Properties predicted by machine learning for real and hypothetical materials (not simulated directly).

When Hf6Zr3Nb2Ni3 (P-43m) is calculated with ML-DFT (r2SCAN), the interband ε2 (0.75 eV) is 74.

We ran ML-DFT (r2SCAN) on Ge3HfSr (P6_3/mmc) and found that its reflectance (450 nm) is 48.4 %.